Output of a DFT surrogate for materials that may not exist (not first-principles results)

With ML-r2SCAN, we obtain for crystalline MoC/amorphous Al2O3, with 4.5 O/nm² at the interface (remark: a learned potential made the glass) an unrelaxed Wad of 2.19 J m-2.
Calculations on Ir3Mg/amorphous ZrO2, with 4.5 O/nm² at the interface with ML-r2SCAN (remark: a learned potential made the glass) yield an unrelaxed Wad of 3.57 J m-2.
Calculations on Ru3Ti on amorphous HfO2 with ML-r2SCAN (remark: a learned potential made the glass) yield an unrelaxed Wad of 2.72 J m-2.
With ML-r2SCAN, we obtain for largely disordered Ta3Tl on amorphous HfO2 (remark: a learned potential made the glass) an unrelaxed Wad of 2.70 J m-2.
Calculations on OsTa/amorphous ZrO2 with ML-r2SCAN (remark: a learned potential made the glass) yield an unrelaxed Wad of 3.67 J m-2.
With ML-r2SCAN, we obtain for GaRu/amorphous ZrO2, with 2 O/nm² at the interface (remark: a learned potential made the glass) an unrelaxed Wad of 2.05 J m-2.
Calculations on InOs/amorphous HfO2 with ML-r2SCAN (remark: a learned potential made the glass) yield an unrelaxed Wad of 0.51 J m-2.
With ML-r2SCAN, we obtain for Ti3Ga/amorphous Al2O3 (remark: a learned potential made the glass) an unrelaxed Wad of 2.59 J m-2.
With ML-r2SCAN, we obtain for MoNi/amorphous HfO2 (remark: a learned potential made the glass) an unrelaxed Wad of 2.37 J m-2.
With ML-r2SCAN, we obtain for Be3Tl/amorphous Al2O3, with 7 O/nm² at the interface (remark: a learned potential made the glass) an unrelaxed Wad of 3.00 J m-2.
With ML-r2SCAN, we obtain for CrMn/amorphous ZrO2 (remark: a learned potential made the glass) an unrelaxed Wad of 3.15 J m-2.
Calculations on Hf3Bi/amorphous HfO2 with ML-r2SCAN (remark: a learned potential made the glass) yield an unrelaxed Wad of 2.29 J m-2.
With ML-r2SCAN, we obtain for AuBe/amorphous SiO2 (remark: a learned potential made the glass) an unrelaxed Wad of 1.13 J m-2.
With ML-r2SCAN, we obtain for crystalline NbTi/amorphous HfSiO4 (remark: a learned potential made the glass) an unrelaxed Wad of 2.98 J m-2.
With ML-r2SCAN, we obtain for Al3Sr on amorphous HfO2 (remark: a learned potential made the glass) an unrelaxed Wad of 1.93 J m-2.
Calculations on largely disordered CaMo/amorphous HfO2 with ML-r2SCAN (remark: a learned potential made the glass) yield an unrelaxed Wad of 3.37 J m-2.
With ML-r2SCAN, we obtain for WSi3/amorphous SiO2 (remark: a learned potential made the glass) an unrelaxed Wad of 0.47 J m-2.
Calculations on Re3Ir/amorphous SiO2 with ML-r2SCAN (remark: a learned potential made the glass) yield an unrelaxed Wad of 1.06 J m-2.
With ML-r2SCAN, we obtain for Ta3Mo/amorphous HfO2 (remark: a learned potential made the glass) an unrelaxed Wad of 3.27 J m-2.
Calculations on crystalline Hf3TaN4/amorphous ZrO2 with ML-r2SCAN (remark: a learned potential made the glass) yield an unrelaxed Wad of 1.61 J m-2.
Calculations on crystalline ZrC/amorphous ZrO2 with ML-r2SCAN (remark: a learned potential made the glass) yield an unrelaxed Wad of 2.08 J m-2.
With ML-r2SCAN, we obtain for MoTc/amorphous HfO2 (remark: a learned potential made the glass) an unrelaxed Wad of 2.69 J m-2.
With ML-r2SCAN, we obtain for crystalline Nb3HfC4 on amorphous HfO2 (remark: a learned potential made the glass) an unrelaxed Wad of 1.76 J m-2.
With ML-r2SCAN, we obtain for crystalline HfNbC2/amorphous Al2O3, with 4.5 O/nm² at the interface (remark: a learned potential made the glass) an unrelaxed Wad of 2.73 J m-2.